These calculated values have been blurred a little, so none is exact

{"compound": "bixbyite In2O3", "system": "nearest-neighbor pair of Mg replacing an In atom and F in place of one O atom", "method": "approximate HSE06", "+1/0 transition level relative to the CBM (downward) [eV]": 2.04}
{"compound": "β-Ga2O3", "system": "Fe_Ga-N_O pair", "method": "approximate HSE06", "remark": "the host may rearrange around Fe_Ga–N_O(+4); Fe_Ga–N_O(+4) may not be converged; Fe_Ga–N_O(+2) has rearranged away from the named sites; the host may rearrange around Fe_Ga–N_O(+2)", "ε(+4/+2) − E_V [eV]": 0.6}
{"compound": "monoclinic HfO2", "system": "F on O's site next to a vacancy of O", "method": "approximate HSE06", "complex binding energy, F_O(0) + v_O(-2) → F_O–v_O(-2) [eV]": 0.37}
{"compound": "CdTe", "space_group": "F-43m", "system": "diffusing In interstitials in the +1 charge state, zinc-blende", "method": "approximate r2SCAN", "rate-limiting migration barrier (in all three dimensions) [eV]": 0.92}
{"compound": "α-Al2O3", "system": "carbon on the aluminum site paired with a missing aluminum atom", "method": "approximate HSE06", "energy of the 0/-1 transition below the conduction band bottom [eV]": 6.76}
{"compound": "monoclinic ZrO2", "system": "Sn_Zr–V_Zr complex, q = -4", "method": "approximate HSE06", "hopping barrier for long-range diffusion (along [0 0 1]) [eV]": 2.3}
{"compound": "4H-SiC", "space_group": "P63mc", "system": "S_C-V_C complex", "method": "approximate HSE06", "binding energy evaluated at mid-gap [eV]": 1.11}
{"compound": "zincite (ZnO)", "system": "Ag atom occupying a Zn site next to Na on the Zn site", "method": "approximate HSE06", "remark": "a level of Na_Zn may be missing", "defect-pair binding energy for Ag_Zn(0) + Na_Zn(-1) → Ag_Zn–Na_Zn(-1) [eV]": 0.48}
{"compound": "zircon-type ZrSiO4", "system": "nearest-neighbour configuration of a single H interstitial and an extra H atom between lattice sites", "method": "approximate HSE06", "fixed-charge binding energy for H_i(-1) + H_i(-1) → H_i–H_i(-2) [eV]": -0.21}
{"compound": "BN", "space_group": "F-43m", "system": "Ge migration by the interstitial mechanism, zinc-blende, charge 0", "method": "approximate r2SCAN", "activation energy for migration (in all three dimensions) [eV]": 6.21}
{"compound": "zinc-blende GaAs", "system": "As_Ga-N_As complex", "method": "approximate HSE06", "pair binding energy at total charge 0 [eV]": 1.27}
{"compound": "crystalline InGaZnO4, with Ga and Zn ordered in rows", "system": "Si on the Ga site next to interstitial F", "method": "approximate HSE06", "remark": "Si_Ga–F_i(+2) can rearrange into a lower defect; Si_Ga–F_i can rearrange into a lower defect; the host may rearrange around Si_Ga–F_i(+2)", "transition level above valence band (+2/+1) [eV]": 0.09}
{"compound": "C", "space_group": "Fd-3m", "system": "Sn on C moving with a neighbouring V_C in charge state -2, diamond-cubic", "method": "approximate r2SCAN", "remark": "r2SCAN's barrier changed by -0.90 eV from the smaller supercell to the larger, so it may not be converged in the cell's size", "migration barrier (in all three dimensions) [eV]": 10.57}
{"compound": "β-Si3N4", "space_group": "P63/m", "system": "nearest-neighbor pair of a Mg_Si substitution and a Ge_Si substitution", "method": "approximate HSE06", "remark": "Ge_Si–Mg_Si(-2) is lower with its parts further apart; Ge_Si–Mg_Si(-4) has rearranged away from the named sites; some electrons of Ge_Si–Mg_Si(-4) may be the host's own; Ge_Si–Mg_Si(-4) may not be converged", "transition level above valence band (-2/-4) [eV]": 5.69}
{"compound": "GaSb", "space_group": "F-43m", "system": "vacancy-mediated Y diffusion, zinc-blende, on Ga's site, paired with a vacancy of Ga, charge -3", "method": "approximate r2SCAN", "remark": "The lowest form's or the saddle's largest moves, in the smaller cell and then in HSE06, add up to over 0.8 Å, so HSE06's value is less sure", "kinetic barrier to long-range diffusion (in all three dimensions) [eV]": 1.63}
{"compound": "hexagonal La2O3", "space_group": "P-3m1", "system": "H_i interstitial beside the O vacancy", "method": "approximate HSE06", "remark": "a level of v_O(-1) may be missing", "energy released by the reaction v_O(-1) + H_i(-1) → v_O–H_i(-2) [eV]": -0.12}